Approximate values from a learned model for materials that may not exist (not simulated directly).

When SrLi2CaAs2F12 (No. 12) is calculated with ML-r2SCAN+U, the bulk modulus B0 is 46.8 GPa.